Please note that all values here are machine-learned estimates of the indicated method's results, not actual calculations or measurements. Some random noise has been added.

[estimated DFT-HSE06] The pair binding energy (positive if bound) for neutral defects for Ag on Sn's site next to interstitial F in rutile SnO2 (P42/mnm) is 0.6 eV.
Next is the nearest-neighbour configuration of substitutional magnesium on the Te site and one sodium atom adsorbed on the sheet in single-layer MoTe2, where estimated DFT-HSE06 puts the binding energy (separated minus paired, all defects neutral) at about 1.4 eV.
Estimated DFT-HSE06 predicts the association energy for neutral defects (positive = bound) for a Ruᵢ-Coᵢ pair in CuAu-I ordered InGaAs₂ (an ordered alloy) to be about 1.0 eV.
The pairing energy for neutral pair from neutral constituents (isolated defects minus complex) for the Mo_B–Cr_B center in c-boron nitride, according to estimated DFT-HSE06, is 1.0 eV.
The estimated DFT-HSE06 pair binding energy for neutral defects (positive = bound) for interstitial Cu next to interstitial Cu in zinc-blende AlAs (F-43m) is 0.3 eV.
Result for Sc on In's site next to interstitial Ta in CuAu-I ordered InGaAs2 (P-4m2, an ordered alloy), estimated DFT-HSE06 level, complex binding energy (neutral pair from neutral constituents, positive = bound): 0.4 eV.
Based on estimated DFT-HSE06, the binding energy Eb for neutral defects (positive if bound) for the (Pd_i + Co_i) complex in 3C-carborundum is estimated at 2.2 eV.
